Surrogate-model predictions (not simulated directly).

Within ML-r2SCAN+rVV10 shifted to the HSE06 gap, Na4S5U (I4/m) is found to have a long-wavelength limit of the optical refractive index n∞ of 2.40.
Within ML-r2SCAN shifted to the HSE06 gap, GeO3Rb2 (P21/c) is found to have a long-wavelength limit of the optical refractive index n∞ of 1.63.
Within ML-r2SCAN shifted to the HSE06 gap, SrTh(PO4)2 (Imm2) is found to have a long-wavelength limit of the optical refractive index n∞ of 1.71.
Br3FNiTl2 (Immm) was studied in ML-r2SCAN+U shifted to the HSE06 gap, where its long-wavelength limit of the optical refractive index n∞ equals 2.17.
Within ML-r2SCAN shifted to the HSE06 gap, Rb2IrF6 (P-3m1) is found to have a long-wavelength limit of the optical refractive index n∞ of 1.594.
O7Sc3Ti (C2221) was studied in ML-r2SCAN+U shifted to the HSE06 gap, where its long-wavelength limit of the optical refractive index n∞ equals 2.41.
Tl4WO5 (I4/m) was studied in ML-r2SCAN shifted to the HSE06 gap, where its long-wavelength limit of the optical refractive index n∞ equals 2.56.
Within ML-r2SCAN shifted to the HSE06 gap with spin–orbit coupling, CaIn2Se4 (Cmcm) is found to have a long-wavelength limit of the optical refractive index n∞ of 3.12.
AlH4NNa4 (Cmc21) was studied in ML-r2SCAN shifted to the HSE06 gap, where its long-wavelength limit of the optical refractive index n∞ equals 1.75.
Within ML-r2SCAN+rVV10 shifted to the HSE06 gap, Cl5In3Sn (P212121) is found to have a long-wavelength limit of the optical refractive index n∞ of 2.34.
Within ML-r2SCAN shifted to the HSE06 gap, AgLi2O4P (I-42m) is found to have a long-wavelength limit of the optical refractive index n∞ of 1.71.
Fe2InZrO6 (P21/c) was studied in ML-r2SCAN+U shifted to the HSE06 gap, where its long-wavelength limit of the optical refractive index n∞ equals 2.17.
Mo4O16SrY2 (C2/c) was studied in ML-r2SCAN shifted to the HSE06 gap, where its long-wavelength limit of the optical refractive index n∞ equals 2.08.
In6Pt2Pu2S9 (Cmcm) was studied in ML-r2SCAN shifted to the HSE06 gap, where its long-wavelength limit of the optical refractive index n∞ equals 3.20.
Cs2ZrSe3 (C2/m) was studied in ML-r2SCAN shifted to the HSE06 gap, where its long-wavelength limit of the optical refractive index n∞ equals 2.25.
Within ML-r2SCAN+U shifted to the HSE06 gap, Mn3O24P6Te2Ti (R3) is found to have a long-wavelength limit of the optical refractive index n∞ of 1.81.
Within ML-r2SCAN shifted to the HSE06 gap, Ca7Cu8F47Na14Rb2 (P21/c) is found to have a long-wavelength limit of the optical refractive index n∞ of 1.440.
ordered Mg0.5Zn0.5Se (Pmn21) was studied in ML-r2SCAN+rVV10 shifted to the HSE06 gap, where its long-wavelength limit of the optical refractive index n∞ equals 2.26.
Dy(OH)2Cl (P21/m) was studied in ML-r2SCAN+rVV10 shifted to the HSE06 gap, where its long-wavelength limit of the optical refractive index n∞ equals 1.81.
Within ML-r2SCAN+U shifted to the HSE06 gap, Cu3B7O13Br (F-43c) is found to have a long-wavelength limit of the optical refractive index n∞ of 1.84.
Within ML-r2SCAN shifted to the HSE06 gap, AsBrO4Th (C2/m) is found to have a long-wavelength limit of the optical refractive index n∞ of 1.87.
Within ML-r2SCAN+U shifted to the HSE06 gap, BiGe2La3Mn2O12 (C2/c) is found to have a long-wavelength limit of the optical refractive index n∞ of 2.06.
Within ML-r2SCAN+rVV10 shifted to the HSE06 gap, ReNI4 (I4) is found to have a long-wavelength limit of the optical refractive index n∞ of 3.19.
Br2Zn (I41/acd) was studied in ML-r2SCAN+rVV10 shifted to the HSE06 gap, where its long-wavelength limit of the optical refractive index n∞ equals 1.86.